## Ba2GeO4 (Pna21), N on O's site
ML-r²SCAN with HSE06 band edges results
remark: further charges may be stable
(0/1-) acceptor level above the valence band: 2.6 eV

## Li2Na3IO6 (No. 12), substitutional tellurium impurity at the iodine site
ML-HSE06 hybrid DFT results
remark: further charges may be stable
(0/1-) acceptor level above the valence band: 2.4 eV

## InGaO3 (P63/mmc), Mg on In's site
ML-r²SCAN with HSE06 band edges results
remark: further charges may be stable
(0/1-) acceptor level above the valence band: 1.1 eV

## Ba2Te3 (No. 36), substitutional nitrogen impurity at the tellurium site
ML-DD-RSH-CAM results
remark: further charges may be stable
(0/1-) acceptor level above the valence band: 1.1 eV